Machine-learning estimates, not calculations

## film of Zr5Te6(10-11) on Rb2PtS2(011)
estimated r²SCAN+rVV10 results
remark: this method failed a lab check: work of separation
work of separation (WoS): 0.4 J m-2

## film of Al(100) on YGa2(10-11)
estimated r²SCAN+rVV10 results
work of separation (WoS): 2 J m-2

## film of PbClF(001) on LaInO3(001)
estimated r²SCAN+rVV10 results
work of separation (WoS): 0.6 J m-2

## film of TaO2(100) on Hf(10-11)
estimated r²SCAN+rVV10 results
work of separation (WoS): 2.9 J m-2